All values below are estimates from a machine-learned model of what the named method would give, not calculations or measurements. Some random noise has been added.

Modelling the Fe/Ge(110) heterointerface hosting tin on the Ge sublattice (remark: an idealized interface) with ML-estimated r²SCAN, one finds that the minimum segregation energy (interface minus semiconductor interior, at the most favourable site) is -0.1 eV.
Question: For the B_Ge substitutional defect at the interface of Ge(001) with an overlayer of amorphous Al2Si2O7 (remark: an idealized interface; a learned potential made the glass), what is the segregation energy (dopant energy at the best interface site minus that inside the semiconductor) in ML-estimated r²SCAN? Answer: -2.4 eV.
What does ML-estimated r²SCAN give for the segregation energy (energy change on moving the dopant from inside the semiconductor to its most stable interface site) of the amorphous Zr0.7La0.3O1.85/Si(001) interface with a single sulfur atom replacing Si (remark: an idealized interface; a learned potential made the glass)? -0.86 eV.
In ML-estimated r²SCAN, the minimum segregation energy (interface minus semiconductor interior, at the most favourable site) associated with the Cl_i defect at the SiGe(001) face beneath a layer of Hf5Ge3 (remark: an idealized interface) is -2.7 eV.
The energy of segregation (dopant at the optimal interface site minus dopant in the semiconductor) obtained with ML-estimated r²SCAN for the Bi/Si(001) interface with indium substituting for Si (remark: an idealized interface) is about -1.4 eV.
Note that the ML-estimated r²SCAN interface segregation energy (lowest-energy interface site minus semiconductor bulk site) for interstitial silver at the SiGe(110) face beneath a layer of NbSi2 (CrSi2 type) (remark: an idealized interface) is -2.51 eV.
Within the ML-estimated r²SCAN approximation, the energy of segregation (dopant at the optimal interface site minus dopant in the semiconductor) for interstitial molybdenum in the interfacial region of NbGe2/SiGe(110) (remark: an idealized interface) takes the value -2.69 eV.
The ML-estimated r²SCAN prediction for the interfacial dopant segregation energy of the aluminum-on-Ge substitution at the boundary between Ge(110) and a film of Mo3Ge (remark: an idealized interface) is -0.8 eV.
ML-estimated r²SCAN | the F_i defect in the interfacial region of amorphous PrYO3/Ge(001) (remark: an idealized interface; a learned potential made the glass) | segregation energy (energy change on moving the dopant from inside the semiconductor to its most stable interface site) | -2.60 eV
For one lithium atom in an interstitial position placed at the BaGe-on-Si(001) interface (remark: an idealized interface), the interface segregation energy at the ML-estimated r²SCAN level of theory is about -0.4 eV.
For one copper atom in an interstitial position at the interface between Pt3In (relaxed from COD 9009698) and Si(110) (remark: an idealized interface), the ML-estimated r²SCAN bulk-to-interface segregation energy is about -1.4 eV.
For the interface segregation energy (referenced to the dopant inside the semiconductor, negative if the best interface site attracts it) of an interstitial platinum atom located at the Si(111)/ZrGe boundary (remark: an idealized interface), ML-estimated r²SCAN yields -1.7 eV.
